Machine-learning estimates for real and hypothetical materials (not simulated directly)

According to ML-r²SCAN+rVV10, a-H₂₄Si₇₆ (density 1.947 g/cm³) (remark: a learned potential made the glass) has an E_form of 0.2 eV atom⁻¹.